Approximate values: calculated results with some random noise added.

Method: approximate r2SCAN+rVV10; property: work of separation without relaxation; structure: monolayer h-BN on an antimony(0001) electrode; value: about 0.17 J m⁻².
System: monolayer WSSe (S side down) on an iridium oxide (110) electrode; functional: approximate r2SCAN+rVV10; work of separation without relaxation: about 0.18 J m⁻².
Applied to crystalline HfZrN2/a-Al2O3 (remark: a learned potential made the glass), approximate r²SCAN gives the ideal work of separation with unrelaxed surfaces as 1.5 J m⁻².
Within approximate r²SCAN, the ideal work of separation with unrelaxed surfaces for Al3Sr/a-HfSiO4 (remark: a learned potential made the glass) comes to about 1.92 J m⁻².
